K2PO3 (Pbca) | ML-r²SCAN | electron effective mass: 0.86 m_e
Ca2Ni3Ga2 (C2/m) | ML-r²SCAN | plasma frequency: 3.89 eV
amorphous Al62Mg25B13 oxynitride with 50% N | ML-r2SCAN+rVV10 (remark: a learned potential made the glass) | formation energy: -2.11 eV/atom
TiGa3P10IN18 (P21), Ti interstitial | ML-HSE (remark: further charges may be stable) | transition level above valence band (+1/0): 2.12 eV
LaPa7O19 (R3m), V_O migration, ion charge: -2, path: the easiest | ML-r2SCAN on a learned potential's paths | migration barrier: 0.63 eV
NdCu3Ru4O12 (Im-3), neutral O vacancy, O-rich | ML-r²SCAN | formation energy: 3.74 eV
Cd(0001) in contact with Mg2SiO4(100) | ML-r2SCAN+rVV10 (remark: this method failed a lab check) | work of separation: 0.69 J/m²
ZrB12(110)/AlAs(110) interface, coincidence cell 2 | ML-r2SCAN+rVV10 (remark: this method failed a lab check) | work of separation: 1.98 J/m²